Estimated by a model fitted to DFT

At the ML-predicted r²SCAN+rVV10 level, LaNbO₄(010) on a LuPO₄(110) substrate shows a work per unit area to separate the interface into two free surfaces of 1.05 J m⁻².

At the ML-predicted r²SCAN+rVV10 level, TaNi₂(112) on a RuSi(110) substrate (remark: this method failed a lab check: work of separation) shows a work per unit area to separate the interface into two free surfaces of 4.81 J m⁻².

At the ML-predicted r²SCAN+rVV10 level, YF₃(101) on a RbLuO₂(101̄4) substrate shows a work per unit area to separate the interface into two free surfaces of 0.81 J m⁻².

At the ML-predicted r²SCAN+rVV10 level, CuAl₂(110) on a Mo₅Si₃(110) substrate shows a work per unit area to separate the interface into two free surfaces of 3.3 J m⁻².

At the ML-predicted r²SCAN+rVV10 level, Im-3m Li(110) on Pm-3m LaAlO3(110) (remark: this method failed a lab check: work of separation) shows a work per unit area to separate the interface into two free surfaces of 1.48 J m⁻².

At the ML-predicted r²SCAN+rVV10 level, Pd(110) on an AgAlTe₂(110) substrate (remark: this method failed a lab check: work of separation) shows a work per unit area to separate the interface into two free surfaces of 2.44 J m⁻².

According to ML-predicted r²SCAN+rVV10, I4/mmm KAgO(101) on P-31m SrSb2O6(10-11) has a work per unit area to separate the interface into two free surfaces of 0.89 J m⁻².

According to ML-predicted r²SCAN+rVV10, ScAl₃(100) on a PrCd(100) substrate has a work per unit area to separate the interface into two free surfaces of 2.07 J m⁻².

At the ML-predicted r²SCAN+rVV10 level, ScAl₃(111) on a TlBr(110) substrate (remark: this method failed a lab check: work of separation) shows a work per unit area to separate the interface into two free surfaces of 0.65 J m⁻².

According to ML-predicted r²SCAN+rVV10, Ni₃N(101̄1) on a Mo(110) substrate has a work per unit area to separate the interface into two free surfaces of 4.81 J m⁻².

At the ML-predicted r²SCAN+rVV10 level, R-3m HgIn(01-12) on Pnma SrH2(100) (remark: this method failed a lab check: work of separation) shows a work per unit area to separate the interface into two free surfaces of 0.77 J m⁻².

At the ML-predicted r²SCAN+rVV10 level, Pm-3m ScAl3(100) on P6322 Ni3N(0001) shows a work per unit area to separate the interface into two free surfaces of 4.3 J m⁻².

According to ML-predicted r²SCAN+rVV10, ZrIr₃(100) on a Ni₃P(110) substrate has a work per unit area to separate the interface into two free surfaces of 3.81 J m⁻².

At the ML-predicted r²SCAN+rVV10 level, Pm-3m SrMg(111) on F-43m InP(110) (remark: this method failed a lab check: work of separation) shows a work per unit area to separate the interface into two free surfaces of 1.51 J m⁻².

At the ML-predicted r²SCAN+rVV10 level, P63/mmc Ti2InN(0001) on R-3m B6O(01-12) (remark: this method failed a lab check: work of separation) shows a work per unit area to separate the interface into two free surfaces of 4.47 J m⁻².

At the ML-predicted r²SCAN+rVV10 level, CoSn(202̄1) on a GaF₃(011̄2) substrate (remark: this method failed a lab check: work of separation) shows a work per unit area to separate the interface into two free surfaces of 0.59 J m⁻².

At the ML-predicted r²SCAN+rVV10 level, AlN(101̄0) on a TcP₃(100) substrate shows a work per unit area to separate the interface into two free surfaces of 2.32 J m⁻².

At the ML-predicted r²SCAN+rVV10 level, TaNi₂(110) on a Zr₅Te₄(110) substrate shows a work per unit area to separate the interface into two free surfaces of 1.95 J m⁻².

At the ML-predicted r²SCAN+rVV10 level, CsAuCl₃(112) on a Cu₂ZnGeS₄(110) substrate shows a work per unit area to separate the interface into two free surfaces of 0.58 J m⁻².

According to ML-predicted r²SCAN+rVV10, HfB₂(0001) on a Ti₃SiC₂(0001) substrate has a work per unit area to separate the interface into two free surfaces of 8.36 J m⁻².

At the ML-predicted r²SCAN+rVV10 level, LaS(100) on an YCuO₂(112̄0) substrate (remark: this method failed a lab check: work of separation) shows a work per unit area to separate the interface into two free surfaces of 1.49 J m⁻².

According to ML-predicted r²SCAN+rVV10, MnIr(112) on an Y₂BiO₂(101) substrate has a work per unit area to separate the interface into two free surfaces of 1.85 J m⁻².

According to ML-predicted r²SCAN+rVV10, Fm-3m LuS(100) on F-43m BN(111)B (remark: this method failed a lab check: work of separation) has a work per unit area to separate the interface into two free surfaces of 2.46 J m⁻².

According to ML-predicted r²SCAN+rVV10, Ta₃B₂(111) on a TiSi₂(001) [Cmcm] substrate has a work per unit area to separate the interface into two free surfaces of 4.31 J m⁻².